Predictions of a model fitted to DFT (not calculations).

crystal	space group	case	method	remark	result
Cs₂NaTbCl₆	Fm3̄m	-	ML-r2SCAN+rVV10	-	effective mass of electrons 1.83 mₑ
SrMg₂Se₃ (010) surface	Immm	from the bulk band edges	ML-HSE	-	IP 5.23 eV
CrMgFe₂O	P4/mmm	-	ML-r²SCAN	-	predicted E_g 0.00 eV
InAsSe₃	C2/m	Sn_In	ML-DD-RSH-CAM	further charges may be stable	acceptor ionization energy (0/−) 0.85 eV
amorphous 85.7SnO₂–8Ga₂O₃–6.3Nb₂O₅ (mol%)	-	-	ML-r2SCAN+rVV10	a learned potential made the glass	ΔE_f -1.90 eV/atom
amorphous Ta₀.₉Hf₀.₁O₂.₄₅ deposited on Si₃Ge	-	-	ML-r2SCAN with hybrid band edges	a learned potential made the glass; this method failed a lab check	electron injection barrier 0.85 eV
CeS₃ (001) surface	P2₁/m	-	ML-r2SCAN+D4	-	E_surf 0.14 J m⁻²
Si0.6875Ge0.3125/Si0.84375Ge0.15625 on GaAs(110)	-	-	ML-HSE06 + SOC	this method failed a lab check	VBM of Si₀.₆₈₇₅Ge₀.₃₁₂₅ relative to Si₀.₈₄₃₇₅Ge₀.₁₅₆₂₅ 0.09 eV
Ga₃Fe₁₁CoGe₄	Fmmm	-	ML-GGA-PBEsol	-	electron-phonon resistivity at 300 K 56 uOhm cm
Rb₄K₂Fe₂O₅	C2/m	-	ML-HSE	-	electronic contribution to the dielectric constant 3.01
amorphous 83.5Nb₂O₅–16.5BaO (mol%)	-	-	ML-r2SCAN with HSE06's shift	a learned potential made the glass; this method failed a lab check	predicted Tauc gap 4.19 eV
amorphous HfSiO₄/crystalline Nb₃YN₄ interface	-	-	ML-r²SCAN	a learned potential made the glass; this method failed a lab check	effective workfunction Φ_eff 3.89 eV